Surrogate-model predictions

We ran ML-HSE06 on substitutional F on the O site paired with a single La atom replacing Ga at nearest-neighbour distance in InGaZnO4 in P2/m (an ordered alloy) and found that its binding energy with pair and constituents neutral is 0.35 eV.

When C occupying one O site in the first coordination shell of Fe on the Al sublattice in sapphire (Al2O3) is calculated with ML-predicted HSE06, the energy lowering upon pairing, C_O(+2) + Fe_Al(0) → C_O–Fe_Al(+2) is 1.67 eV.

When interstitial C and the Ta-on-Hf substitution side by side in monoclinic HfO2 is calculated with ML-predicted HSE06, the binding energy (positive if they attract) (between neutral defects) is 1.69 eV.

When a complex of substitutional Cd on the Al sublattice and interstitial N in zinc-blende AlAs is calculated with ML-HSE06, the fixed-charge binding energy (q = 0) is 0.63 eV.

We ran ML-estimated HSE06 on Cu on Ca's site next to Re on Ca's site in fluorite CaF2 and found that its energy lowering upon pairing, Cu_Ca(-1) + Re_Ca(+2) → Cu_Ca–Re_Ca(+1) is 1.22 eV.

When interstitial Ga with the Co_i defect as its nearest neighbour in monoclinic Ga2O3 is calculated with ML-HSE06, the binding energy of the complex formed via Co_i(+1) + Ga_i(+3) → Co_i–Ga_i(+4) is -0.97 eV.

We ran ML-predicted HSE06 on an empty Si lattice site next to S on the Si sublattice in SiGe, ordered as zinc blende (the real alloy is random) and found that its Fermi-level-dependent binding energy at the valence band's top is 0.54 eV.

When O at an interstitial site with Na substituting for Ga as its nearest neighbour in wurtzite GaN is calculated with estimated HSE06, the Fermi-level-dependent binding energy at the conduction band's bottom is -0.6 eV.

When a Pd substitutional neighboring a vanadium substitutional in diamond cubic silicon in Fd-3m, no. 227 is calculated with ML-predicted HSE06, the E<sub>bind</sub> ((Pd<sub>Si</sub>-vanadium<sub>Si</sub>)<sup>•</sup> formed from Pd<sub>Si</sub><sup>×</sup> + vanadium<sub>Si</sub><sup>•</sup>, positive means attraction) is 0.9 eV.

When the La_Ga substitutional defect paired with one Ag atom in place of a host Ga atom at nearest-neighbour distance in zinc-blende GaAs is calculated with ML-predicted HSE06, the equilibrium binding energy at the valence band's top is 0.17 eV.

When a complex of the K interstitial and an empty Si lattice site at nearest-neighbour separation in alpha-quartz SiO2 is calculated with ML-estimated HSE06, the pair binding energy at total charge -3 is 5.21 eV.

When the Re_Si-Sn_Si pair in HfSiO4 in I41/amd is calculated with ML-predicted HSE06, the energy gain upon Re_Si(0) + Sn_Si(-2) → Re_Si–Sn_Si(-2) is 0.6 eV.

We ran ML-predicted HSE06 on In on the Zr site next to a Ta atom occupying a Zr site in monoclinic ZrO2 and found that its binding energy (positive if they attract) (Fermi level at the host's own trapped hole's level) is -0.05 eV.

We ran ML-estimated HSE06 on As substituting for C and one Fe atom in place of a host Si atom on neighbouring sites in 4H-SiC and found that its neutral-state association energy is 2.89 eV.

We ran estimated HSE06 on As on C's site next to Sc on C's site in diamond and found that its binding energy (positive if they attract) (between neutral defects) is 3.84 eV.

When a nearest-neighbor pair of tantalum in place of one titanium atom and substitutional phosphorus on the titanium sublattice in rutile TiO2 is calculated with estimated HSE06, the defect-pair binding energy for P_Ti(+1) + Ta_Ti(+1) → P_Ti–Ta_Ti(+2) is 0.1 eV.

We ran ML-predicted HSE06 on the nearest-neighbour pair of Ca on the Al sublattice and the Mn_Al substitutional defect in wurtzite AlN in P63mc and found that its reaction energy gain for Ca_Al(0) + Mn_Al(+2) → Ca_Al–Mn_Al(+2) is 0.37 eV.

We ran estimated HSE06 on the Br_O-Mo_Zn complex in wurtzite ZnO and found that its pair binding energy at total charge +3 is -1.19 eV.

We ran surrogate HSE06 on a nearest-neighbor pair of substitutional Sc on the In sublattice and Ga at a P site in zinc-blende InP and found that its E_B (neutral) is 0.23 eV.

We ran surrogate HSE06 on the nearest-neighbour pair of Be at an interstitial site and an extra Li atom between lattice sites in 2H-WSe2 and found that its pair binding energy (Be_i(+1) + Li_i(+1) → Be_i–Li_i(+2)) is -0.4 eV.